Approximate values from a learned model for known or invented materials (not first-principles results).

orthorhombic ScZrW3C5 (Pmm2, orthorhombic) | ML-r2SCAN meta-GGA | rigidity modulus 206 GPa
monoclinic Rb2Al4SnSe8 (C2, monoclinic) | ML-r2SCAN meta-GGA | rigidity modulus 12.3 GPa
orthorhombic IrTiO4 (Cmmm, orthorhombic) | ML-r2SCAN meta-GGA | rigidity modulus 99 GPa
hexagonal La2PtSi2 (P-62m, hexagonal) | ML-r2SCAN meta-GGA | rigidity modulus 36.6 GPa
monoclinic MoB2O6 (P2_1, monoclinic) | ML-r2SCAN+U | rigidity modulus 24.2 GPa
triclinic K3Rb3La2Y2V6O24 (P-1, triclinic) | ML-r2SCAN meta-GGA | rigidity modulus 25.0 GPa
orthorhombic Si3CrLa11Pt (Pmm2, orthorhombic) | ML-r2SCAN meta-GGA | rigidity modulus 18.7 GPa
orthorhombic Cd3Ga2S6 (Fdd2, orthorhombic) | ML-r2SCAN meta-GGA | rigidity modulus 19.1 GPa
monoclinic C8H8Cl2CuBr4O8 (C2/c, monoclinic) | ML-r2SCAN+rVV10 | rigidity modulus 8.0 GPa
trigonal Al3Cr5Cu8B4 (P-3m1, trigonal) | ML-r2SCAN meta-GGA | rigidity modulus 87 GPa
triclinic GdCo2B6 (P1, triclinic) | ML-r2SCAN meta-GGA | rigidity modulus 153 GPa
rhombohedral YEr7Mg4In16Ga28 (R3m, rhombohedral) | ML-r2SCAN meta-GGA | rigidity modulus 28.3 GPa
tetragonal Ba2NiH5 (I4mm, tetragonal) | ML-r2SCAN meta-GGA | rigidity modulus 21.8 GPa
Sr2Al6Cd6Se15S4 (P-1) | ML-r2SCAN+rVV10 | rigidity modulus 15.6 GPa
tetragonal KTeO3 (P4mm, tetragonal) | ML-r2SCAN+rVV10 | rigidity modulus 45.3 GPa
trigonal PaCr3Re6Os2 (P3m1, trigonal) | ML-r2SCAN meta-GGA | rigidity modulus 94 GPa